- Nd$_{2}$B$_{7}$H$_{7}$O$_{17}$ in P2$_{1}$/c, monoclinic: ML-r2SCAN K$_{0}$ 85 GPa